Surrogate-model predictions

* P6/mmm vanadium diboride (101̄1) grown on P6₃/mmc Zr₂InN(0001): ML-r2SCAN+rVV10 work of separation (WoS) 4.3 J/m^2
* I4̄2d CuBSe₂(101) grown on P4̄m2 AlInP₂(112) [zincblende (110)]: ML-r2SCAN+rVV10 work of separation (WoS) 1.1 J/m^2
* Ca(111) on SrO(110) (rock salt structure): ML-r2SCAN+rVV10 (remark: this method failed a lab check: a work of adhesion's change between two substrates) interfacial cleavage energy 1.2 J/m^2
* AgMg(110) on V-terminated SrVO₃(001) (cubic perovskite type): ML-r2SCAN+rVV10 (remark: this method has passed no lab check, and failed one on pairs that react) interfacial cleavage energy 1.3 J/m^2
* Fm-3m ScSb(100) on P63/mmc Ti(0001): ML-r2SCAN+rVV10 work of separation (WoS) 2.6 J/m^2
* lanthanum(001) on W-terminated tungsten carbide (0001) (tungsten carbide type): ML-r2SCAN+rVV10 (remark: this method has passed no lab check, and failed one on pairs that react) interfacial cleavage energy 2.7 J/m^2
* Pnma SrTa2O6(100) on P31c Si3N4(10-10): ML-r2SCAN+rVV10 work of separation (WoS) 2.5 J/m^2
* R3̄c gallium fluoride (011̄2) grown on P4₂/mnm manganese dioxide (100): ML-r2SCAN+rVV10 work of separation (WoS) 1.2 J/m^2